Values estimated by a neural network for real and hypothetical materials.

Crystal & Theory & Density [g/cm³] \\
\hline
amorphous Si88Au12 oxynitride with 8% N & an ML model of a learned potential & 2.64 \\